ML-HSE06 predicts that the MnIrO3(112) surface (P-1) (from the bulk band edges) has an ionization energy of 5.94 eV.
ML-r2SCAN+rVV10 gives the (1-11) surface of GaP15 (P-1) (from the bulk band edges) an ionization energy of 5.40 eV.
ML-HSE06 predicts that the BaLi2S2(116) surface (I4/mmm) (from the bulk band edges) has an ionization energy of 4.99 eV.
ML-r2SCAN+rVV10 gives the (110) surface of AgIn2AsS2 (Cc) (from the bulk band edges) an ionization energy of 5.44 eV.
ML-r2SCAN+rVV10 predicts that the Ga8InAg3Se14(111) surface (Cm) (from the bulk band edges) has an ionization energy of 5.53 eV.
ML-HSE06 predicts that the (10-2) surface of LiBa2InGe2 (Pm) (from the bulk band edges) has an ionization energy of 2.61 eV.
ML-r2SCAN predicts that the MgCN2(0001) surface (R-3m) (from the bulk band edges) has an ionization energy of 5.65 eV.
ML-HSE06 gives the V2Ba3Te8(0001) surface (R-3m) (from the bulk band edges) an ionization energy of 3.79 eV.
ML-HSE06 gives the PtSrH3(11-1) surface (C2/c) (from the bulk band edges) an ionization energy of 4.78 eV.
ML-r2SCAN gives the (121) surface of Cd2SiTe4 (Pnma) (from the bulk band edges) an ionization energy of 5.48 eV.
ML-r2SCAN+rVV10 gives the CaPSe6(110) surface (Pca21) (from the bulk band edges) an ionization energy of 5.92 eV.
ML-r2SCAN predicts that the K2CO3(10-1) surface (P21/m) (from the bulk band edges) has an ionization energy of 4.09 eV.
ML-r2SCAN+U predicts that the CaAsF5(100) surface (Cmc21) (from the bulk band edges) has an ionization energy of 7.85 eV.
ML-r2SCAN gives the Fe2Si2O7(110) surface (C2/c) (from the bulk band edges) an ionization energy of 7.51 eV.
ML-HSE06 predicts that the WMgSr2O6(010) surface (P21/c) (from the bulk band edges) has an ionization energy of 7.57 eV.
ML-r2SCAN gives the Gd2BaO4(010) surface (Pnma) (from the bulk band edges) an ionization energy of 4.15 eV.
ML-HSE06 gives the Lu4Gd4O11(010) surface (I222) (from the bulk band edges) an ionization energy of 3.00 eV.
ML-r2SCAN predicts that the (11-3) surface of LiPr2OsO6 (P21/c) (from the bulk band edges) (remark: 4f levels left out) has an ionization energy of 5.13 eV.
ML-HSE06 predicts that the InPbIO6(0001) surface (P312) (from the bulk band edges) has an ionization energy of 6.02 eV.
ML-HSE06 predicts that the (102) surface of RbAgS (Pnma) (from the bulk band edges) has an ionization energy of 4.67 eV.
ML-HSE06 gives the RuSr3O5(110) surface (C2/c) (from the bulk band edges) an ionization energy of 3.32 eV.
ML-HSE06 gives the ScAg2SbO5(001) surface (C2) (from the bulk band edges) an ionization energy of 5.40 eV.
ML-r2SCAN predicts that the (023) surface of Na3Nb2Ni2Ag3O10 (Pm) (from the bulk band edges) has an ionization energy of 4.70 eV.
ML-HSE06 predicts that the Nb3Bi5O15(010) surface (Pnc2) (from the bulk band edges) has an ionization energy of 7.18 eV.